ML estimates (not first-principles results).

[ML-r2SCAN with HSE06's shift] glassy Nb0.36Sr0.34Si0.3O1.84 (remark: a learned potential made the glass; this method failed a lab check): predicted Tauc-plot optical bandgap = 4.67 eV
[ML-r²SCAN] Er2RuIr in Fm-3m: formation enthalpy = -0.73 eV per atom
[ML-r2SCAN+rVV10] Pm-3m SrTiO3(100)/P63mc AlN(0001)B, fit 2 (remark: this method failed a lab check): work of interfacial separation = 3.03 J m⁻²
[ML-r2SCANh] Hf2ZrO3N2 in Cmcm (remark: without LO-TO splitting): highest optical phonon frequency at Γ = 796 cm^-1
[ML-r²SCAN] Nd2CdC2 in P4/mbm, neutral cadmium-site vacancy, Cd-rich regime: formation energy E_f = 1.30 eV
[ML-r²SCAN] non-crystalline Co19Pt25Zr56 (remark: a learned potential made the glass): mass density (ρ) = 9.85 g cm⁻³
[ML-r2SCAN+rVV10 with HSE06 band edges] monolayer PtSe2/Rh(100) (remark: this method failed a lab check): E_c − E_F at the interface = 1.12 eV
[ML-r2SCAN+rVV10 with HSE06 band edges] CdHgSe2 in P-4m2, Li on Hg's site, in the growth that favours it most (remark: further charges may be stable): formation energy (E_F = E_g/2) = 0.39 eV
[ML-r2SCAN, from the Fermi surface] Hf2PtN in Cmcm: direction-averaged plasma frequency = 4.09 eV
[ML-r2SCAN+rVV10] Cmc21 Sr2Nb2O7(010)/P21/m HfSe3(10-1), fit 2 (remark: this method failed a lab check): work of interfacial separation = 0.44 J m⁻²
[ML-r²SCAN] CuW3V3O18 in P3: formation enthalpy = -2.16 eV per atom
[ML-r²SCAN] fcc Os, dilute In impurity: solution enthalpy referenced to the pure solute element = 1.80 eV
[ML-HSE] Sc2MgSe4 in Fd-3m, (111) surface, from the bulk band edges: IP = 5.58 eV
[ML-HSE] CsGdCdBr6 in P312: predicted E_g = 4.76 eV
[ML-GGA-PBEsol] HfW3N4 in Pm-3m: K_0 = 333 GPa
[ML-r²SCAN] YMn2Pd4 in R-3: electrical resistivity at 300 K = 26.4 μΩ cm
[ML-r²SCAN] ScRh2Pb2 in Pmmn: K_0 = 97 GPa
[ML-r²SCAN] HfC in Fm-3m (remark: without LO-TO splitting): highest optical phonon frequency at Γ = 384 cm^-1
[ML-HSE06 with spin–orbit coupling] interface of Cd0.625Zn0.375S with ZnTe0.5S0.5 on ZnS(110) (remark: this method failed a lab check): conduction-band edge of the second layer above that of the first layer = 0.60 eV
[ML-r²SCAN] Ca4Ga2Ag3Rh3 in R-3m: predicted E_g = 0.00 eV
[ML-r²SCAN] Ge2Mg4O9 in P-3c1, neutral germanium-site vacancy, Ge-rich regime: formation energy E_f = 9.68 eV
[ML-r2SCAN with HSE06 band edges] Ba4Sb6O19 in I23, Pr on Ba's site, in the growth that favours it most (remark: further charges may be stable): formation energy (E_F = E_g/2) = 0.00 eV
[ML-r2SCAN with HSE06's shift] glassy Ti0.61Te0.31W0.08O2.08 (remark: a learned potential made the glass; this method failed a lab check): predicted Tauc-plot optical bandgap = 3.69 eV
[ML-r2SCAN+rVV10] TlVSe2 in P-4m2 (remark: without LO-TO splitting): highest optical phonon frequency at Γ = 292 cm^-1
[ML-r²SCAN] ZnLa5S8 in I-4: bare plasma frequency ω_pl = 1.50 eV
[ML-r2SCAN with HSE06 band edges] interface between V3Pd and AlN(000-1) (remark: this method failed a lab check): E_c − E_F at the interface = 2.18 eV
[ML-r2SCAN+rVV10] P6/mmm LaCu2(0001) on I-42m Cu2CdSnS4(001) (remark: this method failed a lab check): work of interfacial separation = 2.54 J m⁻²
[ML-r²SCAN] NdTa7O19 in P-6c2: hole effective mass = 5.7 m₀
[ML-r2SCAN with HSE06's shift] amorphous Si76B18Zr6 oxynitride with 76% N (remark: a learned potential made the glass; this method failed a lab check): predicted Tauc-plot optical bandgap = 3.76 eV
[ML-HSE06 with spin–orbit coupling] interface of Al0.1875Ga0.8125As0.25Sb0.75 with Hg0.125Zn0.5Cd0.375Se on AlAs0.75Sb0.25(001) (remark: this method failed a lab check): valence-band edge of the first layer above that of the second layer = 1.35 eV
[ML-HSE] pyrochlore Sm2Ru2O7 (remark: 4f levels left out): predicted E_g = 1.54 eV
[ML-r2SCAN+rVV10] P63mc AlN(10-10) on C2/m CuNbO3(110) (remark: this method failed a lab check): work of interfacial separation = 1.86 J m⁻²